Approximate values from a learned model for real and hypothetical materials

[ML-r²SCAN] CsInW2O8 (space group P-3): non-SOC r2SCAN band gap = 5.09 eV
[ML-r2SCAN+rVV10] NaH36C24N5O10 (space group No. 1): m_e*[001] = 8.2 m₀
[ML-r²SCAN] Zn2Li2O3 (space group No. 96), at a temperature of 300 K: lattice thermal conductivity including grain-boundary scattering (100 nm grains) = 4.4 W m⁻¹ K⁻¹
[ML-r²SCAN] La2Si4P3 (space group No. 119): B/G = 1.81
[ML-r2SCAN+rVV10] Ag(001) on SrMoO4(001) (scheelite structure): metal–substrate distance = 2.36 Å
[ML-r2SCAN shifted to the HSE06 gap] K2In2B2P4O18H2 (space group No. 14): zero-frequency electronic refractive index = 1.581
[ML-r²SCAN] Mo8TiY7O32 (space group No. 1): energetic preference for ferromagnetism over the lowest-lying alternative ordering = 0 meV per magnetic atom
[ML-r²SCAN] TlSrO3 (space group No. 140): imaginary part of the interband dielectric function at 1.25 eV = 3.01